K2Zr(PO4)2 (P-3) by ML-r²SCAN+rVV10, averaged at 300 K => mean hole effective mass m_h* 12.9 m_0
Nb3Os on top of β-Ga2O3(100) by ML-r2SCAN => interfacial energy -0.64 J/m2